Machine-learning estimates, not calculations

* monoclinic Ga2O3, substitutional manganese on the gallium sublattice next to substitutional strontium on the gallium sublattice: surrogate HSE06 (remark: shallow levels aren't counted) E(0/-1) − E_VBM 2.11 eV
* quartz-type GeO2, F on O's site next to Se on O's site: ML-estimated HSE06 (remark: shallow levels aren't counted) thermodynamic charge transition level (+1/-1) from the valence band 4.06 eV
* A-type La2O3, C on O's site next to Sr on La's site: estimated HSE06 (remark: shallow levels aren't counted) location of ε(+5/+3) above the valence band edge 2.65 eV
* wurtzite GaN (space group P63mc), nearest-neighbor pair of a N vacancy and Sr on the Ga site: surrogate HSE06 (remark: shallow levels aren't counted) +2/0 thermodynamic level (from VBM) 1.04 eV
* alpha-quartz SiO2 (space group P3221), nearest-neighbour configuration of the P_Si substitutional defect and Be substituting for Si: estimated HSE06 (remark: shallow levels aren't counted) location of ε(+1/0) above the valence band edge 1.08 eV
* monoclinic HfO2, nearest-neighbor pair of interstitial C and a Li_Hf substitution: ML-predicted HSE06 (remark: shallow levels aren't counted) -1/-2 level relative to the VBM 3.96 eV
* α-Al2O3, Fe_Al substitution next to a potassium atom occupying an aluminum site: ML-predicted HSE06 (remark: shallow levels aren't counted) -2/-3 thermodynamic level (from VBM) 5.35 eV